Estimates for ideal, clean interfaces

compound; method; remark; W_sep [J m⁻²]
hexagonal YCo₅ (112̄1) on cubic Pt (111); estimated r2SCAN+rVV10; -; 4.46
hexagonal Ti₃AlC₂ (0001) on 4H SiC (0001)B; estimated r2SCAN+rVV10; this method failed a lab check: work of separation; 6.3
Au (001) on a ThO₂ (110) substrate; estimated r2SCAN+rVV10; this method failed a lab check: a work of adhesion's change between two substrates; 1
Pnma NiSi(001) on P42/mnm RuO2(100); estimated r2SCAN+rVV10; -; 2.96
Ti (0001) on a La₂SiO₅ (100) substrate; estimated r2SCAN+rVV10; this method failed a lab check: a work of adhesion's change between two substrates; 1.79
Pm-3m YbHg(110) on I4/mmm HfH2(101); estimated r2SCAN+rVV10; -; 1.85
tetragonal Pa (101) on tetragonal Zr₂Si (211); estimated r2SCAN+rVV10; -; 3.46
Ni (111) on a Bi₂O₃ (010) substrate; estimated r2SCAN+rVV10; this method failed a lab check: a work of adhesion's change between two substrates; 1.26
R-3c Ni3C(01-12) on Fm-3m Ni(111); estimated r2SCAN+rVV10; -; 3.94
tetragonal HfH₂ (101) on orthorhombic PtGe (011); estimated r2SCAN+rVV10; -; 2.44
P42/mnm MoO2(100) on Pbam Ru5Si3(010); estimated r2SCAN+rVV10; -; 1.5
cubic Ag (110) on tetragonal MgSiAs₂ (001); estimated r2SCAN+rVV10; this method failed a lab check: work of separation; 1.35
monoclinic NbAs₂ (201̄) on tetragonal VNi₃ (001); estimated r2SCAN+rVV10; -; 3.72
tetragonal MgF₂ (100) on hexagonal GaS (0001); estimated r2SCAN+rVV10; -; 0.24
cubic PrPt₂ (100) on cubic Pt (100); estimated r2SCAN+rVV10; -; 4.33
tetragonal CdSnAs₂ (101) on cubic BN (110); estimated r2SCAN+rVV10; -; 0.33
orthorhombic Zn₂PN₃ (100) on cubic K₂Pt (110); estimated r2SCAN+rVV10; -; 0.99
Pm-3m NbO(100) on P63/mmc Co(0001); estimated r2SCAN+rVV10; -; 4.47
trigonal TiTe₂ (0001) on SnSe (111) [Cmcm]; estimated r2SCAN+rVV10; this method failed a lab check: work of separation; 0.29
orthorhombic NiB (111) on tetragonal Cr₅B₃ (112); estimated r2SCAN+rVV10; -; 4.96
tetragonal TiAl (001) on monoclinic TiO (201); estimated r2SCAN+rVV10; -; 3.2
cubic VIr₃ (100) on cubic Cu₂O (110); estimated r2SCAN+rVV10; this method failed a lab check: work of separation; 3.27
cubic Rh (110) on cubic KMgF₃ (100); estimated r2SCAN+rVV10; this method failed a lab check: work of separation; 0.84
orthorhombic BaBr₂ (100) on cubic TbN (100); estimated r2SCAN+rVV10; -; 0.4
cubic Ni (110) on rhombohedral CaPtF₆ (112̄0); estimated r2SCAN+rVV10; this method failed a lab check: work of separation; 1.71
Cmc21 WP2(010) on Cmcm YGe(001); estimated r2SCAN+rVV10; -; 1.63
orthorhombic LaOS (110) on orthorhombic K₂PtS₂ (011); estimated r2SCAN+rVV10; -; 0.89
orthorhombic IrGe (011) on hexagonal SrCuAs (112̄0); estimated r2SCAN+rVV10; this method failed a lab check: work of separation; 1.65
hexagonal Tm (0001) on orthorhombic Ti₆Ge₅ (011); estimated r2SCAN+rVV10; -; 2.83
hexagonal TiB₂ (101̄2) on cubic MgCu₂ (100); estimated r2SCAN+rVV10; -; 3.2
cubic Ta (110) on rhombohedral Bi₂Te₂S (0001); estimated r2SCAN+rVV10; this method failed a lab check: work of separation; 2.22
TiSi₂ (010) [Fddd] on tetragonal Ta₃B₂ (110); estimated r2SCAN+rVV10; -; 4.08